- monoclinic Cs2NiSe3 in P2_1/c: ML-r2SCAN+rVV10 shifted to the HSE06 gap direct absorption at 589 nm 10.7 per μm
- orthorhombic ordered Ba0.75Ca0.25S in Cmmm: ML-r2SCAN+rVV10 shifted to the HSE06 gap direct absorption at 589 nm 0.0 per μm
- monoclinic diamminedichloronickel(II) (Ni(NH3)2Cl2) in C2/m: ML-r2SCAN+U+rVV10 shifted to the HSE06 gap direct absorption at 589 nm 0.0 per μm
- triclinic Ti2CdGe17F44 in P1: ML-r2SCAN shifted to the HSE06 gap direct absorption at 589 nm 0.0 per μm
- orthorhombic Sc3Al2S5F5 in Pmmn: ML-r2SCAN shifted to the HSE06 gap direct absorption at 589 nm 0.0 per μm
- tetragonal Rb3MgZnF7 in P4_2/mmc: ML-r2SCAN shifted to the HSE06 gap direct absorption at 589 nm 0.0 per μm
- rhombohedral scandium orthoborate (ScBO3) in R-3c: ML-r2SCAN shifted to the HSE06 gap direct absorption at 589 nm 0.0 per μm
- K2(SH)I in P21/m: ML-r2SCAN+rVV10 shifted to the HSE06 gap direct absorption at 589 nm 0.0 per μm
- orthorhombic K4Nb2OS10 in Pca2_1: ML-r2SCAN+rVV10 shifted to the HSE06 gap direct absorption at 589 nm 0.0 per μm
- Cs2TeF8 in Imm2: ML-r2SCAN shifted to the HSE06 gap direct absorption at 589 nm 0.0 per μm
- NiC4N6 in Pnnm: ML-r2SCAN shifted to the HSE06 gap direct absorption at 589 nm 0.0 per μm
- tetragonal Rb2AgC4N2 in I4/mmm: ML-r2SCAN shifted to the HSE06 gap direct absorption at 589 nm 0.0 per μm
- rhombohedral CaCr3(OH)6Cl2 in R-3m: ML-r2SCAN+U shifted to the HSE06 gap direct absorption at 589 nm 0.0 per μm
- monoclinic Mn2Sr3HgTe6 in Cc: ML-r2SCAN+rVV10 shifted to the HSE06 gap direct absorption at 589 nm 1.9 per μm
- triclinic BiMn16Si15O48 in P1: ML-r2SCAN+U shifted to the HSE06 gap direct absorption at 589 nm 0.0 per μm
- monoclinic La2CuTiO6 in P2_1/m: ML-r2SCAN shifted to the HSE06 gap direct absorption at 589 nm 0.0 per μm